Crystal	Symmetry	Case	Functional	Remark	Result
Ir5Ni	C2/m	-	ML-DFT-r2SCAN	-	compression modulus 340 GPa
TiRe contact on β-Ga2O3(100)	-	-	ML-r2SCAN with HSE06 band edges	this method failed a lab check	n-type barrier height 0.09 eV
Si0.72La0.19Mg0.09OxNy glass (N/(N+O) = 0.32)	-	-	ML-DFT-r2SCAN	a learned potential made the glass	static relative permittivity εr 10.2
C16H24N6O10	P-1	-	ML-r2SCAN+rVV10	-	compression modulus 19.5 GPa
CuTmSi	P63/mmc	(0001) surface plane	ML-RPBE	-	OH adsorption energy (RPBE) -2.43 eV
Ga0.59Nb0.24Pb0.17O1.655 glass	-	-	ML-DFT-r2SCAN	a learned potential made the glass	static relative permittivity εr 15.6
Si11H11FO2	P21	-	ML-r2SCAN+rVV10	-	estimated energy gap 2.54 eV
LaIr2 contact on Ga2AsP(110)	-	-	ML-DFT-r2SCAN	-	interfacial energy γ 0.19 J m-2
LuSi contact on CdZnTe2(001)	-	-	ML-DFT-r2SCAN	-	interfacial energy γ 0.02 J m-2
CoSn2 on c-BN(110)	-	-	ML-r2SCAN with HSE06 band edges	this method failed a lab check	n-type barrier height 2.46 eV
amorphous Zn0.9Ho0.1O1.05 deposited on GaN	-	-	ML-r2SCAN with hybrid band edges	a learned potential made the glass; this method failed a lab check; 4f levels left out	ΔEc (Zn0.9Ho0.1O1.05 relative to GaN) -0.56 eV
Co2MgY2	Immm	-	ML-DFT-r2SCAN	-	compression modulus 65 GPa